Estimated by a model fitted to DFT

crystal & symmetry & case & functional & pair binding energy (> 0 is attractive) for Cd$_{Ga}^{0}$ + H$_{i}^{+1}$ → (Cd$_{Ga}$-H$_{i}$)$^{+1}$ [eV] \\
\hline
β-gallium oxide & C2/m & H$_{i}$–Cd$_{Ga}$ complex & ML-HSE06 & 0.34 \\